Estimates for ideal, clean interfaces

formula & theory & remark & W_sep [J/m2] \\
\hline
rhombohedral Y2C(10-14)/hcp Os(10-11) junction & estimated r2SCAN+rVV10 & - & 3.42 \\
cubic ScB12(100)/orthorhombic Ba2ZnBi2(010) junction & estimated r2SCAN+rVV10 & this method failed a lab check: work of separation & 1.32 \\
fcc Pd(111)/hexagonal Pd2Ge(11-21) junction & estimated r2SCAN+rVV10 & - & 3.55 \\
Fm-3m Pd(110) on P-3m1 Pr2O2Se(01-11) & estimated r2SCAN+rVV10 & this method failed a lab check: work of separation & 1.78 \\
cubic LaH2(110)/tetragonal ZnF2(110) junction & estimated r2SCAN+rVV10 & this method failed a lab check: work of separation & 1.84 \\
tetragonal PdHg(111)/trigonal SrMg2As2(0001) junction & estimated r2SCAN+rVV10 & this method failed a lab check: work of separation & 1.65 \\
B2 TbMg(100)/tetragonal CoPt(101) junction & estimated r2SCAN+rVV10 & - & 3.74 \\
cubic Mo3Si(100)/cubic Ag2O(100) junction & estimated r2SCAN+rVV10 & this method failed a lab check: work of separation & 3.9 \\